Estimated by a model fitted to DFT

cubic Cu3Au(111)/C15 YPt2(111) junction by ML-predicted r2SCAN+rVV10 -> W_sep 3.15 J/m2